Values estimated by a neural network for known or invented materials

Compound; Functional; Interface energy E_int [J m⁻²]
Sc in contact with β-Ga2O3(100); ML-DFT (r2SCAN); -6.83
Ta2B in contact with AlGaAs2(001); ML-DFT (r2SCAN); 1.40
RuAl in contact with CdTe(001); ML-DFT (r2SCAN); 1.02
CoSi on CdSe(10-10); ML-DFT (r2SCAN); 1.89
Ti2Pd3 on GaAs(001); ML-DFT (r2SCAN); 0.45
LaCu2 in contact with CdS(10-10); ML-DFT (r2SCAN); -1.94
ZrVSi on ZnO(0001); ML-DFT (r2SCAN); -2.84
YCu2 in contact with Ge(111); ML-DFT (r2SCAN); -0.75
Zr in contact with Ga2AsP(001); ML-DFT (r2SCAN); -1.97
Rh3Te2 in contact with Ge(110); ML-DFT (r2SCAN); 0.00
Zr5Ge3 on AlSb(110); ML-DFT (r2SCAN); 0.78
TiN in contact with BP(001); ML-DFT (r2SCAN); 1.87
Yb3Si5 on AlN(000-1); ML-DFT (r2SCAN); 1.83
ZrSi2 in contact with ZnO(000-1); ML-DFT (r2SCAN); -2.94
YSn3 on AlGaAs2(110); ML-DFT (r2SCAN); 0.22
CoAl in contact with InGaAs2(001); ML-DFT (r2SCAN); 1.38